ML-r2SCAN+rVV10 with HSE06 band edges gives the Ni (111)–PbWO₄ (101) interface a Schottky barrier Φn of 1.97 eV. ML-r2SCAN+rVV10 with HSE06 band edges gives the Ru (0001)–Li₃PO₄ (010) interface a Schottky barrier Φn of 4.16 eV. ML-r2SCAN+rVV10 with HSE06 band edges predicts that the Pd (111)–Bi₂O₃ (1̄01) interface has a Schottky barrier Φn of 1.94 eV. ML-r2SCAN+rVV10 with HSE06 band edges gives the Rh (001)–LaOBr (001) interface a Schottky barrier Φn of 1.69 eV. ML-r2SCAN+rVV10 with HSE06 band edges gives Au(111) on MgF2(101) (rutile structure) a Schottky barrier Φn of 3.98 eV. ML-r2SCAN+rVV10 with HSE06 band edges predicts that the Al (111)–Si₂N₂O (110) interface has a Schottky barrier Φn of 3.76 eV. ML-r2SCAN+rVV10 with HSE06 band edges gives Ir(001) on CaO(001) (rock salt structure) a Schottky barrier Φn of 2.95 eV. ML-r2SCAN+rVV10 with HSE06 band edges predicts that the Ag (111)–InTaO₄ (1̄11) interface has a Schottky barrier Φn of 2.15 eV.